{"compound": "Cu2 Hg1 O3", "space_group": "Pmmn, orthorhombic", "system": "vacancy-mediated Hg self-diffusion, ion charge: 2, path: the easiest", "method": "ML-HSE06 on a learned potential's paths", "E_mig [eV]": 0.9}
{"compound": "KSb0.5Nb0.5O3/La0.5Bi0.5Ga0.25Sc0.75O3 heterostructure grown on SrTiO3(001)", "method": "an ML model of a dielectric-dependent hybrid with spin–orbit coupling", "remark": "this method failed a lab check", "conduction band lineup (La0.5Bi0.5Ga0.25Sc0.75O3 measured from KNb0.5Sb0.5O3) [eV]": 0.3}
{"compound": "C1 Cd1 Ru1 Ta4 Zn1", "space_group": "Pmmn, orthorhombic", "system": "(100) surface", "method": "ML-DFT (r2SCAN)", "meta-GGA (r2SCAN) adsorption energy for *S [eV]": -3.1}
{"compound": "O", "space_group": "Fmmm, orthorhombic", "method": "ML-r2SCAN+rVV10", "predicted bandgap energy [eV]": 2.7}
{"compound": "AgInTeSe", "space_group": "Cc", "system": "Pm on Ag's site", "method": "ML-hybrid DFT (HSE06)", "remark": "further charges may be stable; 4f levels left out", "donor level (+/0) above Ev [eV]": 0.9}
{"compound": "two-layer Zr5P2Nb4", "method": "ML-r2SCAN+rVV10", "remark": "this method failed a lab check", "interfacial work of separation [J m⁻²]": 0.40}
{"compound": "At2 Ca1 H6 Si1 Te1", "space_group": "P-6m2, hexagonal", "method": "ML-r2SCAN+rVV10", "hole eff. mass [mₑ]": 0.9}
{"compound": "Na4Zn3Nb2O10", "space_group": "C2/m", "method": "ML-r2SCAN+U", "predicted bandgap energy [eV]": 2.8}